Estimates, from a fitted model

For each compound: ML-estimated coefficient of linear thermal expansion [10⁻⁶ K⁻¹]; ML-estimated formation enthalpy [eV per atom]
Ga0.8Al0.2Sb = 6.3, -0.24
AgCdPO4 = 10.2, -1.81
double perovskite TaDyBa2O6 [Fm-3m, #225] = 7.0, -3.49
Mg0.29Cd0.71 = 26.7, -0.07
PtCdCa3O6 = 12.4, -2.29
RbYbMo2O8 = 11.7, -2.58
Pd2GaLiNa4O6 = 19.2, -1.61
AlHf2N = 7.4, -1.16
Sr2Na3H2F5 = 25.7, -2.67
La2Co0.04Ni0.96O4.15 = 12.6, -3.02
NiNdBaO4 = 12.9, -2.67
Gd3Si2 = 11.6, -0.80
AlCaO3 = 9.9, -3.18
Fe2.51Si1.49C0.95 = 11.1, -0.24
CoC2N2 = 8.6, 0.31
Nd0.3Ce3.7Mo2O11 = 9.6, -3.18
GaLi2AsSe4 = 16.3, -0.81
YSiB2Pt2 = 8.5, -0.77
V2Nb2O9 = 4.7, -2.67
Pr0.94Gd0.06Ni3 = 11.9, -0.28
VSmSe4 = 12.1, -1.24
Mn2.94Sn1.06 = 18.2, -0.06
Pd7Al3Nb3Ho6 = 11.4, -0.71
Ta8Si = 6.7, -0.18
Mg0.98Fe0.02O = 11.6, -3.08
FeCrTiO6 = 6.5, -2.24
hexagonal ZnNi2C [P63/mmc, #194] = 12.2, -0.08
LaMg0.37Cr0.63O3 = 9.8, -3.22
V0.1Pt0.9 = 9.6, -0.14
SnLi5SrP3 = 18.1, -0.81
CrSiO4 = 7.4, -2.57
Zr2KSbO6 [Pm-3m] = 6.9, -2.92